Estimates, from a fitted model

ML-estimated elastic stiffness constant C44 [gigapascals]
Hg₃As₇Pb₆ClO₁₉ is 20
Ni2MoS4 is 51
CaPb2 is 19
Ba₂IBrF₂ is 21
Co₁.₀₈₁Zn₀.₀₁Al₁.₉₀₈O₄ is 140
cubic Fe₀.₅Mn₀.₅ (Fm3̄m) is 150
Mn₃.₅₉Sn₀.₄₁ is 90
Cr₀.₂Nb₀.₈ is 27
Na₃Bi₇ is 13
Ca2LuB2C is 39
Ga₀.₉₄Mg₀.₀₆ is 30
Zn₂Ge is 40
RbBaF₃ is 14
EuTi0.92Nb0.08O3 (Pm-3m) is 110
NdTe₂Ga₂Cl₅ is 10
Fe0.81Mn0.19 is 130